| compound | symmetry | functional | refractive index at 589 nm |
|---|---|---|---|
| As₄CaCd₅O₁₈ | Fmm2, orthorhombic | ML-r2SCAN shifted to the HSE06 gap | 1.83 |
| lithium potassium yttrium bromide Li₂KYBr₆ | P2, monoclinic | ML-r2SCAN shifted to the HSE06 gap + spin-orbit coupling | 1.79 |